Machine-learned estimates follow: all values approximate what the named method would give, and none is a calculation or measurement. Some random noise has been added.

ML-predicted HSE06 puts the pair binding energy for Ag at an interstitial site paired with In substituting for Al at nearest-neighbour distance in θ-Al2O3 (remark: all defects neutral) at 1.0 eV.
Question: For a defect pair in fluorite CaF2 with the Y_Ca substitutional defect next to an interstitial C atom, what is the association energy (energy released on pairing, with all species neutral) in ML-predicted HSE06? Answer: 4.69 eV.
ML-predicted HSE06 puts the pairing energy (isolated neutral defects minus neutral pair, positive if bound) for a pair of adjacent defects in germanium comprising the Hf interstitial and the Y-on-Ge substitution at 2.5 eV.
The ML-predicted HSE06 prediction for the neutral complex binding energy of the Cr_Ge substitutional defect paired with Sb occupying one Ge site at nearest-neighbour distance in SiGe, ordered as zinc blende (the real alloy is random) is 1.18 eV.
The value we adopt for the ML-predicted HSE06 binding energy (energy released when two neutral defects form a neutral pair) of the nearest-neighbour pair of the Fe-on-Ge substitution and the Zr_i defect in SiGe, ordered as zinc blende (the real alloy is random) is 2.57 eV.
The ML-predicted HSE06 number for the pairwise binding energy of a defect pair in bulk 2H-WSe2 with the Co_i defect next to the O_Se substitutional defect (remark: all defects neutral) is -0.1 eV.
